Neural-network predictions for real and hypothetical materials (not calculations)

* tetragonal La₂Mn₄Ga₃Sn (space group P4̄m2): ML-r2SCAN cohesive energy Ec including the spin-orbit interaction 3.66 eV atom⁻¹
* PtSi3As2 (space group P1): ML-r2SCAN cohesive energy Ec including the spin-orbit interaction 4.51 eV atom⁻¹
* trigonal Pd₂Cu₇ (space group P3̄1m): ML-r2SCAN cohesive energy Ec including the spin-orbit interaction 4.01 eV atom⁻¹
* monoclinic K₂CeBr₄Cl₂ (space group C2/m): ML-r²SCAN+rVV10 cohesive energy Ec including the spin-orbit interaction 3.57 eV atom⁻¹
* rhombohedral Co₁₃Sn₂Ge₂B (space group R3m): ML-r2SCAN cohesive energy Ec including the spin-orbit interaction 4.42 eV atom⁻¹
* CaTa2Nb2O11 (space group Cmcm): ML-r2SCAN cohesive energy Ec including the spin-orbit interaction 6.90 eV atom⁻¹
* tetragonal Pd₂ZnCu (space group P4/mmm): ML-r2SCAN cohesive energy Ec including the spin-orbit interaction 3.83 eV atom⁻¹
* HfZrAs (space group P4/nmm): ML-r2SCAN cohesive energy Ec including the spin-orbit interaction 5.81 eV atom⁻¹
* tetragonal AuHg (space group P4/mmm): ML-r2SCAN cohesive energy Ec including the spin-orbit interaction 2.16 eV atom⁻¹
* orthorhombic Cu₅AgZn₂ (space group Pbam): ML-r2SCAN cohesive energy Ec including the spin-orbit interaction 3.23 eV atom⁻¹
* monoclinic C₁₁H₁₂ClN (space group P2₁): ML-r²SCAN+rVV10 cohesive energy Ec including the spin-orbit interaction 4.84 eV atom⁻¹
* hexagonal rubidium auride oxide (space group P6₃/mmc): ML-r²SCAN+rVV10 cohesive energy Ec including the spin-orbit interaction 2.52 eV atom⁻¹
* Cu2HgSiTe4 (space group I-42m): ML-r²SCAN+rVV10 cohesive energy Ec including the spin-orbit interaction 2.97 eV atom⁻¹
* tetragonal Sc₂Mg₄PdSn₃ (space group P4̄m2): ML-r2SCAN cohesive energy Ec including the spin-orbit interaction 3.23 eV atom⁻¹
* trigonal Ca₁₈Sc₁₂In₁₇Ga₁₃ (space group P3m1): ML-r2SCAN cohesive energy Ec including the spin-orbit interaction 3.24 eV atom⁻¹
* monoclinic Ag₃TcI₂Cl₆ (space group C2/m): ML-r²SCAN+rVV10 cohesive energy Ec including the spin-orbit interaction 2.83 eV atom⁻¹